Calculated results with some random noise added

h-BN, substitutional Si on the B site in the first coordination shell of C at a site normally held by N / approximate HSE06 / transition level below conduction band (+1/0) 4.62 eV